Properties predicted by machine learning for possibly hypothetical materials.

Within ML-r2SCAN, sodium platinum hydride (Na2PtH6) [No. 225] is found to have a static dielectric constant ε0 of 6.54. C10H11ClO3 [No. 161] was studied in ML-r2SCANh, where its static dielectric constant ε0 equals 3.62.